Crystal; Symmetry; Theory; Estimated E_g [eV]
monoclinic LuO₂; C2/c, monoclinic; ML-DD-RSH-CAM with spin-orbit coupling; 7.61
tetragonal ScBS₂F₈; I4₁/acd, tetragonal; ML-DD-r2SCANH; 6.32
monoclinic KMnPO₃F₃; P2₁/c, monoclinic; ML-DFT-HSE06; 3.36
Sc10CuTeSe10; R-3m; ML-DFT-HSE06; 0.00
Cs8CdIn11PbSe2; P21/c; ML-HSE06 with spin-orbit coupling; 0.36
triclinic KNa₃Ga₄Te₈; P1̄, triclinic; ML-DFT-HSE06; 1.97
orthorhombic Cs₅GeTePdS₄; Pmc2₁, orthorhombic; ML-DD-r2SCANH with spin-orbit coupling; 2.04
CaCd4Se5; R3m; ML-GW (G₀W₀@r2SCAN); 2.17
orthorhombic Sc₂GeSe; Cmcm, orthorhombic; ML-DFT-HSE06; 0.00
cubic Sn₄BiIr₃O₁₅; Pn3̄, cubic; ML-DFT-HSE06; 0.78
KTeO2; R3m; ML-DFT-HSE06; 1.41
monoclinic Lu₃RhO₆; P2₁/c, monoclinic; ML-DFT-HSE06; 3.71
K2Ca4Al22Cl6O35; P-1; ML-DD-r2SCANH with spin-orbit coupling; 7.91
orthorhombic CaAg₂SnSe₄; I222, orthorhombic; ML-DD-RSH-CAM with spin-orbit coupling; 1.08
monoclinic V₂Al₃; Cm, monoclinic; ML-DFT-HSE06; 0.00
trigonal Ga₂BAsS₂; P3m1, trigonal; ML-DFT-HSE06; 1.80
tetragonal Na₂CuF₅; P4/mmm, tetragonal; ML-DFT-HSE06; 3.38
trigonal SrUNbO₆; P3̄1c, trigonal; ML-DD-r2SCANH with spin-orbit coupling; 4.16
orthorhombic WO(P₂O₇); Pnma, orthorhombic; ML-DFT-HSE06; 3.54
orthorhombic LuMgAlSe₄; Imma, orthorhombic; ML-GW (G₀W₀@r2SCAN); 1.88
monoclinic Ba₆Cu₃IBr₂O₆; C2/c, monoclinic; ML-DFT-HSE06; 3.45
Na2AlRhO4; C2/m; ML-DFT-HSE06; 3.87
Sb2P2TeO8(PO4)2(P2O7); R-3; ML-DFT-HSE06; 3.28
tetragonal Tl₂Sr₂TiNb₂O₁₀; I4/mmm, tetragonal; ML-DFT-HSE06; 2.40